Within an ML model of the study of adsorption in HSE06+D4 (starting from r2SCAN's structures), the (101) surface of Ca2NiMoO6 [I4/m] is found to have a ΔE_ads(CO) at the HSE06-D4 level of -0.9 eV.
tetragonal KNaAl2Te4 [P4/mcc] was studied in ML-r²SCAN (remark: without LO-TO splitting), where its highest-frequency Γ mode without LO–TO splitting equals 355 cm^-1.
Within ML-r2SCAN and r2SCAN+rVV10, orthorhombic SrCaMgSbP [Cmc2_1] is found to have a low-frequency dielectric constant of 15.
The (001) surface plane of double perovskite Sr2NiUO6 was studied in ML-r2SCAN+U, where its surface energy γ equals 1.1 J/m2.
PbBiTe2 [R-3m] was studied in ML-r2SCAN+rVV10, where its formation energy per atom equals -0.2 eV atom⁻¹.
the interface of β-Al1.5Ga0.5O3 with β-AlIn0.25Ga0.75O3, pseudomorphic on β-In0.25Ga1.75O3(010) was studied in an ML model of a dielectric-dependent hybrid + spin-orbit coupling (remark: this method failed a lab check), where its conduction band discontinuity ΔEc (positive if higher in β-AlIn0.25Ga0.75O3) equals -0.8 eV.
Within ML-r2SCAN with HSE06's shift, non-crystalline Ge-Se-Te (43 at.% Se and 4 at.% Te, balance Ge) (remark: a learned potential made the glass; this method failed a lab check) is found to have a predicted Tauc gap of 0.7 eV.
CoSb on amorphous HfO2 was studied in ML-r²SCAN (remark: a learned potential made the glass), where its work of separation W_sep without relaxation equals 0.2 J/m2.
ZrIr3 on diamond (111) was studied in ML-r2SCAN with HSE06 band edges (remark: this method failed a lab check), where its n-type Schottky barrier height equals 4.2 eV.
non-crystalline Si-Y (47 at.% Y, balance Si) was studied in ML-r²SCAN (remark: a learned potential made the glass), where its formation energy equals -0.6 eV atom⁻¹.
Within ML-r²SCAN, rhombohedral Th2Ag2Zn15 [R-3m] is found to have a modulus of rigidity of 55 GPa.
Within ML-r²SCAN, crystalline Ti3ScC4/HfSiO4 (remark: a learned potential made the glass) is found to have a work of separation W_sep without relaxation of 2.9 J/m2.
Within ML-GGA-PBEsol, tetragonal Ti2CrSi5 [P4/mmm] is found to have a modulus of rigidity of 130 GPa.
A missing O atom (V_O) in zircon-type holmium(III) arsenate was studied in ML-HSE (remark: further charges may be stable; 4f levels left out), where its trap level Et − Ev (1+/0) equals 1.8 eV.
the interface of Al0.1875Ga0.8125As with Al0.1875Ga0.8125As0.875P0.125, pseudomorphic on In0.625Ga0.375P(001) was studied in ML-HSE06 + spin-orbit coupling (remark: this method failed a lab check), where its valence band discontinuity ΔEv (positive if higher in Al0.1875Ga0.8125As) equals 0.0 eV.
The (100) surface plane of monoclinic YH4AsO2 [P2_1/c] (from the bulk band edges) was studied in ML-r2SCAN+rVV10, where its ionization energy equals 4.8 eV.
Within ML-r²SCAN, crystalline CuZn/Al2O3, interfacial oxygen 2 nm⁻² (remark: a learned potential made the glass) is found to have a work of separation W_sep without relaxation of 1.9 J/m2.
Mn and Ir on each other's sites in cubic IrMn [Pm-3m] (charge: 0) was studied in ML-r²SCAN, where its antisite pair formation energy (nearby sites) equals 1.5 eV.
Within ML-r²SCAN, non-crystalline tin aluminum zinc oxide (Al/(Sn+Al+Zn) = 0.32, Zn/(Sn+Al+Zn) = 0.11) (remark: a learned potential made the glass) is found to have a static dielectric constant ε0 of 13.
A neutral missing Zn atom (V_Zn) in orthorhombic Al8Zn [Immm] (Zn-rich) was studied in ML-r²SCAN, where its defect formation energy equals 0.5 eV.
Within ML-r2SCAN+rVV10, trigonal YbCd(OH)2Cl2 [P3m1] is found to have a Drude plasma energy ħΩ_p of 1.0 eV.
Within ML-BEEF-vdW, on RPBE's structures, the (010) surface plane of orthorhombic ClNb2O4 [Pnnm] is found to have an E_ads(H) from BEEF-vdW of 0.3 eV.
Within ML-r2SCAN+rVV10, monoclinic N10H4Cl2 [P2_1/c] is found to have a hole effective mass of 7 m_e.
Within ML-r²SCAN, the (100) surface plane of tetragonal KLiMo2O6 [P4/mmm] is found to have a surface energy γ of 1.0 J/m2.
PdCu on ZnTe (110) was studied in ML-r²SCAN, where its interfacial energy γ equals 0.5 J/m2.
The (001) surface plane of triclinic Pb7Fe7F34 [P-1] was studied in ML-r2SCAN+U, where its surface energy γ equals 0.3 J/m2.
Within ML-r2SCAN+rVV10, the CoSi2 (110)/1L-SnS contact is found to have an ideal work of separation (unrelaxed) of 1.5 J/m2.
Within ML-r2SCAN+D3, non-crystalline S-Ge-As-Se (30 at.% Ge, 28 at.% As and 7 at.% Se, balance S) (remark: a learned potential made the glass) is found to have a formation energy of -0.1 eV atom⁻¹.
ScSe on 6H-SiC(000-1) was studied in ML-r2SCAN with HSE06 band edges (remark: this method failed a lab check), where its n-type Schottky barrier height equals 2.0 eV.
non-crystalline Te-Si-Ga-As (12 at.% Si, 6 at.% Ga and 6 at.% As, balance Te) was studied in ML-HSE (remark: a learned potential made the glass), where its predicted band gap (tail states excluded) equals 1.4 eV.
Within ML-r2SCAN+rVV10 with HSE06 band edges, Pd (001)/Sb2O3 (100) is found to have an n-type Schottky barrier height of 1.6 eV.
Within ML-HSE06 + spin-orbit coupling, Al0.125Ga0.875As/MgS0.5Se0.5 on In0.3125Ga0.6875As(001) (remark: this method failed a lab check) is found to have a valence band discontinuity ΔEv (positive if higher in Al0.125Ga0.875As) of 2.1 eV.